Surrogate-model predictions

compound	functional	remark	work of separation [J/m²]
hexagonal Nb2GaC (0001) on top of orthorhombic IrSi (101)	ML-r²SCAN+rVV10	-	4.7
V (110)/LiTaO3 (11−20) (lithium niobate type)	ML-r²SCAN+rVV10	this method failed a lab check: a work of adhesion's change between two substrates	2.8
trigonal Ag2F (01-11) on top of rock-salt TbTe (100)	ML-r²SCAN+rVV10	-	1.7
trigonal Ti6O (0001) on top of orthorhombic Si2N2O (010)	ML-r²SCAN+rVV10	this method failed a lab check: work of separation	3.7
orthorhombic Cr3C2 (101) on top of trigonal Ni2In3 (10-10)	ML-r²SCAN+rVV10	-	3
Pnma Ca2GeO4(100) on P63mc BeO(10-10)	ML-r²SCAN+rVV10	-	0.8
Fd-3m PrMg2(110) on Fm-3m PbF2(110)	ML-r²SCAN+rVV10	this method failed a lab check: work of separation	2.6
rhombohedral Zr3O (0001) on top of palmierite-type Ba3V2O8 (0001)	ML-r²SCAN+rVV10	this method failed a lab check: work of separation	0.5
orthorhombic NiSi (011) on top of cubic ZrC (100)	ML-r²SCAN+rVV10	-	2.7
Ag(111) on PdSi(011) (MnP structure)	ML-r²SCAN+rVV10	this method has passed no lab check, and failed one on pairs that react	2.1
hexagonal Ni3N (10-11) on top of orthorhombic BaSiO3 (001)	ML-r²SCAN+rVV10	this method failed a lab check: work of separation	1.4
P63/mmc Ru(0001) on P4/nmm BiOCl(001)	ML-r²SCAN+rVV10	this method failed a lab check: work of separation	0.6